Estimated by a model fitted to DFT

We ran surrogate HSE06 on Ti occupying one Si site with Ga substituting for C as its nearest neighbour in 4H-SiC (space group P63mc) (remark: shallow levels aren't counted) and found that its thermodynamic charge transition level (0/-1) from the valence band is 1.4 eV.
We ran estimated HSE06 on Mn on Hf's site next to N on O's site in monoclinic HfO2 (remark: shallow levels aren't counted) and found that its thermodynamic charge transition level (+3/+2) from the valence band is 1.26 eV.